Estimates for ideal, clean interfaces

Compound  Method  Remark  Work of separation [J/m²]
TaRu(110)/YN(100) stack  estimated r2SCAN+rVV10  this method failed a lab check: work of separation  2.87
Ta₂B(001)/ZnGeAs₂(100) stack  estimated r2SCAN+rVV10  this method failed a lab check: work of separation  2.83
Fm-3m NbC(100) on P-4m2 AlInP2(112) [zincblende (110)]  estimated r2SCAN+rVV10  this method failed a lab check: work of separation  0.92
NbRu(110)/Zr₂InN(0001) stack  estimated r2SCAN+rVV10  -  4.47
MgAu(111)/Ta(100) stack  estimated r2SCAN+rVV10  -  3.22
Pnma Co2Si(100) on Pnma IrGe(011)  estimated r2SCAN+rVV10  -  3.56
Pa-3 PtAs2(100) on I-4 Cu2ZnGeTe4(001)  estimated r2SCAN+rVV10  -  1.16
Ca₃GeO(121)/HfSe₃(001) stack  estimated r2SCAN+rVV10  -  1.41
Mg₂NF(100)/RbSmO₂(101̄4) stack  estimated r2SCAN+rVV10  -  0.95
cubic ZrO₂(111)/BiPO₄(101̄0) stack  estimated r2SCAN+rVV10  -  1.19
R-3m HgIn(01-12) on I-42d AgInS2(101)  estimated r2SCAN+rVV10  this method failed a lab check: work of separation  0.83
TaNi₂(001)/Ba₃SiO₅(001) stack  estimated r2SCAN+rVV10  this method failed a lab check: work of separation  1.23
HoTl(110)/La₂SiO₅(100) stack  estimated r2SCAN+rVV10  this method failed a lab check: work of separation  1.31
Im-3m Cr(111) on P-3m1 PdTe2(0001)  estimated r2SCAN+rVV10  -  2.86
Zn(101̄0)/BaZnOS(110) stack  estimated r2SCAN+rVV10  this method failed a lab check: work of separation  1.06
ScGe₂(010)/P(010) stack  estimated r2SCAN+rVV10  this method failed a lab check: work of separation  1.46
I-4 BAsO4(100) on P-421m AgYTe2(101)  estimated r2SCAN+rVV10  -  0.88
cubic La(100)/TaON(100) stack  estimated r2SCAN+rVV10  this method failed a lab check: work of separation  2.62
WSi₂(001)/ThRh₃(100) stack  estimated r2SCAN+rVV10  -  5.61
tetragonal PbTiO₃(100)/As₂S₃(010) stack  estimated r2SCAN+rVV10  -  0.55
Bi₂Ir₂O₇(111)/PbF₂(111) stack  estimated r2SCAN+rVV10  this method failed a lab check: work of separation  1.04
La₂O₂S(0001)/LaNbO₄(110) stack  estimated r2SCAN+rVV10  -  0.9
ScSb(100)/Ca₄As₂O(001) stack  estimated r2SCAN+rVV10  this method failed a lab check: work of separation  0.54
InGaAs₂(100) [zincblende (110)]/BaSrTi₂O₆(110) [perovskite (100)] stack  estimated r2SCAN+rVV10  -  0.69